Surrogate-model predictions for materials that may not exist.

When the diamond (110)/LaPt$_5$ interface is calculated with ML-DFT (r2SCAN), the γ$_{int}$ is 4.37 J/m^2.

We ran ML-DFT (r2SCAN) on the InGaP$_2$ (110)/BeCo interface and found that its γ$_{int}$ is 0.74 J/m^2.

When the c-BN (001)/ZrIr$_3$ interface is calculated with ML-DFT (r2SCAN), the γ$_{int}$ is 3.76 J/m^2.

When Ta2Co on GaN(0001) is calculated with ML-DFT (r2SCAN), the γ$_{int}$ is 0.94 J/m^2.

When the GaSb (100)/Ti$_2$AlC interface is calculated with ML-DFT (r2SCAN), the γ$_{int}$ is 0.27 J/m^2.

We ran ML-DFT (r2SCAN) on PdSn on AlGaN2(000-1) and found that its γ$_{int}$ is 2.17 J/m^2.

When the Ge (110)/Re$_2$P interface is calculated with ML-DFT (r2SCAN), the γ$_{int}$ is 1.38 J/m^2.

We ran ML-DFT (r2SCAN) on the CdZnTe$_2$ (001)/Ta$_2$AlC interface and found that its γ$_{int}$ is 0.75 J/m^2.

When the Cd$_2$SeTe (110)/YSn$_3$ interface is calculated with ML-DFT (r2SCAN), the γ$_{int}$ is -0.27 J/m^2.

When Nb3Ge on AlSb(001) is calculated with ML-DFT (r2SCAN), the γ$_{int}$ is 0.82 J/m^2.

We ran ML-DFT (r2SCAN) on ZrTe3 on Ge(110) and found that its γ$_{int}$ is 0.62 J/m^2.

When the InAs (100)/VPt$_2$ interface is calculated with ML-DFT (r2SCAN), the γ$_{int}$ is 0.91 J/m^2.

We ran ML-DFT (r2SCAN) on the c-BN (110)/Pd$_2$Ga interface and found that its γ$_{int}$ is 3.95 J/m^2.

We ran ML-DFT (r2SCAN) on LaSi2 on ZnTe(001) and found that its γ$_{int}$ is -0.53 J/m^2.

When the 4H-SiC (0001)/TaMoN interface is calculated with ML-DFT (r2SCAN), the γ$_{int}$ is 0.31 J/m^2.

When NiAl on ZnS(110) is calculated with ML-DFT (r2SCAN), the γ$_{int}$ is 1.23 J/m^2.

When the AlGaN$_2$ (000-1)/LuSi interface is calculated with ML-DFT (r2SCAN), the γ$_{int}$ is 0.22 J/m^2.

We ran ML-DFT (r2SCAN) on Zr3Si2 on GaAs(110) and found that its γ$_{int}$ is 0.42 J/m^2.

When LaPd5 on 3C-SiC(110) is calculated with ML-DFT (r2SCAN), the γ$_{int}$ is 1.21 J/m^2.

We ran ML-DFT (r2SCAN) on the β-Ga$_2$O$_3$ (-201)/Ti$_5$Ge$_3$ interface and found that its γ$_{int}$ is -2.33 J/m^2.

When the CdS (0001)/ErGa$_3$ interface is calculated with ML-DFT (r2SCAN), the γ$_{int}$ is -1.09 J/m^2.

We ran ML-DFT (r2SCAN) on the β-Ga$_2$O$_3$ (001)/Mo$_3$Si interface and found that its γ$_{int}$ is 1.61 J/m^2.

When the AlAs (001)/ScPd$_2$Ga interface is calculated with ML-DFT (r2SCAN), the γ$_{int}$ is 0.50 J/m^2.

We ran ML-DFT (r2SCAN) on the diamond (110)/Sr$_5$Si$_3$ interface and found that its γ$_{int}$ is 3.91 J/m^2.